# Machine-learning estimates for materials that may not exist

- RbHoO2(10-14) covered by trigonal La2O3(0001): ML-r²SCAN+rVV10 with HSE06 band edges (remark: 4f levels left out) valence offset (film less substrate) -0.13 eV
- SnO2(100) covered by MgWO4(11-1): ML-r²SCAN+rVV10 with HSE06 band edges valence offset (film less substrate) 0.03 eV